Machine-learning estimates, not calculations

Within surrogate r2SCAN+rVV10, SnF$_3$(111) (Fm$\bar{3}$m) grown on MgB$_7$(001) (Imma) is found to have a W$_{sep}$ of 1.72 J/m². a V(110) coating on HfSiO$_4$(100) (zircon type) was studied in surrogate r2SCAN+rVV10 (remark: this method failed a lab check: a work of adhesion's change between two substrates), where its W$_{sep}$ equals 1.68 J/m². LuS(100) (Fm$\bar{3}$m) grown on Cu$_3$Al(021) (Pmmn) was studied in surrogate r2SCAN+rVV10, where its W$_{sep}$ equals 1.89 J/m². NaRhO$_2$(0001) (R$\bar{3}$m) grown on SrTiO$_3$(110) (Pm$\bar{3}$m) was studied in surrogate r2SCAN+rVV10, where its W$_{sep}$ equals 0.85 J/m². Within surrogate r2SCAN+rVV10, NbN(10$\bar{1}$0) (P$\bar{6}$m2) grown on AlSb(110) (F$\bar{4}$3m) (remark: this method failed a lab check: work of separation) is found to have a W$_{sep}$ of 1.35 J/m². Rh$_2$P(110) (Fm$\bar{3}$m) grown on YGe$_3$(021) (Cmcm) was studied in surrogate r2SCAN+rVV10, where its W$_{sep}$ equals 2.75 J/m². Sc$_2$C(0001) (P$\bar{3}$m1) grown on LiTa$_3$O$_8$(110) (C2/c) was studied in surrogate r2SCAN+rVV10 (remark: this method failed a lab check: work of separation), where its W$_{sep}$ equals 2.32 J/m². Within surrogate r2SCAN+rVV10, C2/m Nb2Se(100) on Im-3m Fe(110) is found to have a W$_{sep}$ of 3.02 J/m². Within surrogate r2SCAN+rVV10, HoHg(100) (Pm$\bar{3}$m) grown on ZnSiN$_2$(100) (Pna2$_1$) (remark: this method failed a lab check: work of separation) is found to have a W$_{sep}$ of 2.92 J/m². Within surrogate r2SCAN+rVV10, YSb(100) (Fm$\bar{3}$m) grown on TiO$_2$(100) (P4$_2$/mnm) (remark: this method failed a lab check: work of separation) is found to have a W$_{sep}$ of 1.21 J/m². MgSiN$_2$(100) (Pna2$_1$) grown on CuAlS$_2$(101) (I$\bar{4}$2d) was studied in surrogate r2SCAN+rVV10, where its W$_{sep}$ equals 1.45 J/m². Within surrogate r2SCAN+rVV10, a Re(0001) coating on TaC(110) (rock salt type) (remark: this method has passed no lab check, and failed one on pairs that react) is found to have a W$_{sep}$ of 5.58 J/m². Within surrogate r2SCAN+rVV10, P4/mbm V3B2(201) on Fd-3m ZnCr2O4(110) (remark: this method failed a lab check: work of separation) is found to have a W$_{sep}$ of 3.18 J/m². Cu$_3$Au(110) (Pm$\bar{3}$m) grown on MgH$_2$(110) (P4$_2$/mnm) was studied in surrogate r2SCAN+rVV10 (remark: this method failed a lab check: work of separation), where its W$_{sep}$ equals 1.45 J/m². LuS(100) (Fm$\bar{3}$m) grown on Bi$_2$SiO$_5$(110) (Cmc2$_1$) was studied in surrogate r2SCAN+rVV10 (remark: this method failed a lab check: work of separation), where its W$_{sep}$ equals 1.73 J/m². Nb$_3$B$_4$(101) (Immm) grown on Ag(100) (Fm$\bar{3}$m) was studied in surrogate r2SCAN+rVV10, where its W$_{sep}$ equals 2.44 J/m². Within surrogate r2SCAN+rVV10, NiS(11$\bar{2}$0) (R3m) grown on NiSi$_2$(110) (Fm$\bar{3}$m) is found to have a W$_{sep}$ of 1.92 J/m². Within surrogate r2SCAN+rVV10, Re(10$\bar{1}$0) (P6$_3$/mmc) grown on Nb$_6$C$_5$(021) (C2/m) is found to have a W$_{sep}$ of 5.09 J/m². Within surrogate r2SCAN+rVV10, HoMg(100) (Pm$\bar{3}$m) grown on VIr$_3$(110) (Pm$\bar{3}$m) is found to have a W$_{sep}$ of 4.76 J/m². Within surrogate r2SCAN+rVV10, NbPd$_3$(101) (I4/mmm) grown on LaCuOSe(100) (P4/nmm) (remark: this method failed a lab check: work of separation) is found to have a W$_{sep}$ of 2.79 J/m². Within surrogate r2SCAN+rVV10, P42/mnm SnO2(110) on F-43m ScPtSb(110) is found to have a W$_{sep}$ of 1.5 J/m². Within surrogate r2SCAN+rVV10, CuAu(101) (P4/mmm) grown on CuMnAs(100) (P4/nmm) is found to have a W$_{sep}$ of 2.28 J/m². CoSi(100) (P2$_1$3) grown on NbC(100) (Fm$\bar{3}$m) was studied in surrogate r2SCAN+rVV10, where its W$_{sep}$ equals 2.95 J/m². Imma Zn2SnO4(001) [spinel (100)] on Fm-3m PbSe(100) was studied in surrogate r2SCAN+rVV10, where its W$_{sep}$ equals 1.15 J/m². Fm-3m PaN(100) on Im-3m Na(100) was studied in surrogate r2SCAN+rVV10, where its W$_{sep}$ equals 0.54 J/m². Within surrogate r2SCAN+rVV10, Hf$_2$Si(001) (I4/mcm) grown on WC(10$\bar{1}$0) (P$\bar{6}$m2) is found to have a W$_{sep}$ of 5.47 J/m². YGe$_3$(021) (Cmcm) grown on Ga(100) (Cmce) was studied in surrogate r2SCAN+rVV10, where its W$_{sep}$ equals 1.32 J/m². Ru$_7$B$_3$(0001) (P6$_3$mc) grown on Ti$_2$O(0001) (P$\bar{3}$m1) was studied in surrogate r2SCAN+rVV10, where its W$_{sep}$ equals 6.34 J/m². BiOBr(001) (P4/nmm) grown on NdS$_2$(010) (P2$_1$/c) was studied in surrogate r2SCAN+rVV10, where its W$_{sep}$ equals 0.43 J/m². HoTl(100) (Pm$\bar{3}$m) grown on Au(110) (Fm$\bar{3}$m) was studied in surrogate r2SCAN+rVV10, where its W$_{sep}$ equals 3.54 J/m². Within surrogate r2SCAN+rVV10, LaPd$_3$(111) (Pm$\bar{3}$m) grown on Nb$_2$C(100) (Pnma) is found to have a W$_{sep}$ of 3.3 J/m². Within surrogate r2SCAN+rVV10, PdAs$_2$(110) (Pa$\bar{3}$) grown on Ti$_4$O$_5$(101) (I4/m) is found to have a W$_{sep}$ of 2.91 J/m².